Calculated results with some random noise added

approximate HSE06 predicts that the complex formed by P replacing Ge and Hf replacing Ge in alpha-quartz GeO$_{2}$ (P3$_{1}$21, #152) (remark: the host may rearrange around Hf_Ge–P_Ge(-1)) has a (+/-) level's depth below the conduction band minimum of 0.81 eV.
approximate HSE06 gives a La vacancy in rhombohedral LaAlO$_{3}$ a (2+/+) level's depth below the conduction band minimum of 4.93 eV.